# Surrogate-model predictions (not simulated directly)

ML-DFT-HSE06 run on Bi2Mg4O9 (space group R-3c) (remark: without LO-TO splitting) finished: highest optical phonon frequency at Γ = 666 1/cm
ML-DFT-r2SCAN run on MoZn2O5 (space group P212121), (0 1 1)-oriented surface finished: surface energy = 0.58 J/m²
ML-r2SCAN+rVV10 run on Hg7RuAs16 (space group P1) finished: ΔH_f = 0.12 eV per atom
ML-r2SCAN+rVV10 run on two-layer Bi4Te3Se3 slab (remark: this method failed a lab check) finished: work of separation = 0.292 J/m²
ML-r2SCAN+rVV10 run on non-crystalline Hf-Pb-Si-O (cation ratio Hf:Pb:Si = 53:39:8) (remark: a learned potential made the glass) finished: mass density ρ_m = 8.41 g cm⁻³
ML-r2SCAN+rVV10 run on amorphous Si49Sb51 (remark: a learned potential made the glass) finished: mass density ρ_m = 4.62 g cm⁻³
ML-r2SCAN with HSE06 band edges run on VIr3 on GaP(001) (remark: this method failed a lab check) finished: φ_Bn = 1.11 eV
ML-DFT-r2SCAN run on AlMg2SbN4 (space group I-42m) finished: bulk elastic modulus = 150 GPa
ML-HSE06, on the structure from r2SCAN run on Ta2CaCd2O8 (space group C2/c) finished: high-frequency dielectric constant ε_∞ = 3.92
ML-r2SCAN with HSE06 band edges run on Sr2P6O17 (space group P21), Dy on Sr's site, in the growth that favours it most (remark: further charges may be stable) finished: formation energy (E_F = E_g/2) = 1.11 eV
ML-r2SCAN on a learned potential's paths run on RhLi3 (space group P4/mmm), Li migration by the vacancy mechanism, path: the easiest finished: migration energy = 0.17 eV
ML-r2SCAN+rVV10 run on non-crystalline germanium-tellurium-selenium (4 at.% Ge, 77 at.% Te and 19 at.% Se) (remark: a learned potential made the glass) finished: energy of formation ΔE_f = 0.10 eV per atom
ML-r2SCAN+rVV10 run on two-layer HgC2H3O3 slab (remark: this method failed a lab check) finished: work of separation = 0.361 J/m²
ML-HSE06 + spin-orbit coupling run on InxAl1−xP (x = 0.9375)/Al0.75Ga0.25As0.375Sb0.625 heterojunction on a (001) InP0.75Sb0.25 substrate (remark: this method failed a lab check) finished: valence band discontinuity ΔE_v (positive if higher in In0.9375Al0.0625P) = -0.48 eV
ML-DFT-r2SCAN run on SnZn2Ba2Ge (space group P-4m2), (0 0 1)-oriented surface finished: workfunction = 1.52 eV
ML-r2SCAN+U run on Cu2V2Sr2O9 (space group P42/mmc) finished: shear modulus = 39.4 GPa